Estimated by a model fitted to DFT

AlN (aluminum nitride), Al-site Mn paired with N-site C | estimated HSE06 hybrid DFT | binding energy (positive if they attract) (C_N(0) + Mn_Al(+1) → C_N–Mn_Al(+1)) 1.68 eV
GaAs (gallium arsenide), Na at an interstitial site paired with Cl at an interstitial site | ML-estimated HSE06 hybrid DFT (remark: shallow levels aren't counted) | transition level above valence band (+2/0) 0.42 eV
monoclinic ZrO2 (P21/c), P on O's site next to Ta on Zr's site | ML-predicted HSE06 hybrid DFT (remark: shallow levels aren't counted) | transition level above valence band (+3/0) 2.27 eV
α-alumina (R-3c, no. 167), O-site Se paired with Al-site Ni | ML-HSE06 hybrid DFT (remark: shallow levels aren't counted) | transition level above valence band (+2/+1) 1.22 eV